Estimated by a model fitted to DFT

Crystal, Space group, Case, Functional, Result
cubic Sc2O3, Ia-3, Al on Sc's site next to interstitial K, surrogate HSE06, "binding energy ((Al_Sc–Kᵢ)²⁺ from Al_Sc¹⁺ + Kᵢ¹⁺, isolated defects minus complex) 0.29 eV"
GaN, -, rhenium-on-gallium substitution adjacent to a phosphorus-on-gallium substitution (Re_Ga–P_Ga), surrogate HSE06, "binding energy (Fermi level at the conduction band minimum, isolated defects minus complex) 1 eV"
h-BN, -, sulfur-on-nitrogen substitution adjacent to a germanium-on-boron substitution (S_N–Ge_B), ML-predicted HSE06, "binding energy ((Ge_B–S_N)²⁺ from Ge_B¹⁺ + S_N¹⁺, isolated defects minus complex) -1.3 eV"
β-Ga2O3, C2/m, C on O's site next to Mo on Ga's site, ML-predicted HSE06, "binding energy ((C_O–Mo_Ga)⁶⁺ from C_O⁴⁺ + Mo_Ga²⁺, isolated defects minus complex) -2.24 eV"
rutile SnO₂, -, copper at an interstitial site adjacent to a zinc-on-tin substitution (Cuᵢ–Zn_Sn), ML-HSE06, "binding energy ((Zn_Sn–Cuᵢ)⁰ from Zn_Sn²⁻ + Cuᵢ²⁺, isolated defects minus complex) 2.7 eV"
4H-SiC, P63mc, "Pt on Si's site next to interstitial vanadium (V, which isn't a vacancy)", estimated HSE06, "binding energy ((Pt_Si–vanadiumᵢ)¹⁺ from Pt_Si¹⁻ + vanadiumᵢ²⁺, isolated defects minus complex) 2.48 eV"
ZnTe, F-43m, Si on Zn's site next to a vacancy of Te, estimated HSE06, "binding energy (Fermi level at the conduction band minimum, isolated defects minus complex) 0.83 eV"
AlN, -, carbon at an interstitial site adjacent to an iron-on-aluminum substitution (Cᵢ–Fe_Al), ML-predicted HSE06, "binding energy ((Fe_Al–Cᵢ)³⁻ from Fe_Al¹⁻ + Cᵢ²⁻, isolated defects minus complex) -0.1 eV"
alpha-Al₂O₃, -, tin-on-aluminum substitution adjacent to a beryllium-on-aluminum substitution (Sn_Al–Be_Al), ML-predicted HSE06, "binding energy (Fermi level in the middle of the gap, isolated defects minus complex) 0.77 eV"
monoclinic ZrO2, P21/c, Sr on Zr's site next to interstitial N, surrogate HSE06, "binding energy (neutral pair from neutral constituents, isolated defects minus complex) 3.41 eV"
2H-MoS2, P63/mmc, Li on Mo's site next to O on S's site, ML-estimated HSE06, "binding energy ((Li_Mo–O_S)¹⁻ from Li_Mo¹⁻ + O_S⁰, isolated defects minus complex) 0.78 eV"
alpha-quartz GeO₂, No. 152, sodium at an interstitial site adjacent to a boron-on-germanium substitution (Naᵢ–B_Ge), surrogate HSE06, "binding energy ((B_Ge–Naᵢ)⁰ from B_Ge¹⁻ + Naᵢ¹⁺, isolated defects minus complex) 1.21 eV"
diamond cubic Si, Fd-3m, interstitial H next to interstitial Mn, ML-HSE06, "binding energy ((Hᵢ–Mnᵢ)⁰ from Hᵢ¹⁻ + Mnᵢ¹⁺, isolated defects minus complex) 1.9 eV"
ferroelectric orthorhombic HfO₂, -, vanadium at an interstitial site adjacent to a nitrogen-on-oxygen substitution, ML-predicted HSE06, "binding energy ((N_O–vanadiumᵢ)⁰ from N_O¹⁻ + vanadiumᵢ¹⁺, isolated defects minus complex) 0.7 eV"
alpha-SnO, No. 129, sodium-on-tin substitution adjacent to a beryllium-on-tin substitution (Na_Sn–Be_Sn), ML-estimated HSE06, "binding energy ((Be_Sn–Na_Sn)¹⁻ from Be_Sn⁰ + Na_Sn¹⁻, isolated defects minus complex) 0.36 eV"
ordered Hf₀.₅Zr₀.₅O₂, No. 7, "silicon-on-zirconium substitution adjacent to a carbon-on-oxygen substitution (Si_Zr–C_O), alloy in an ordered configuration", ML-predicted HSE06, "binding energy (Fermi level at the host's own trapped hole's level, isolated defects minus complex) 1.9 eV"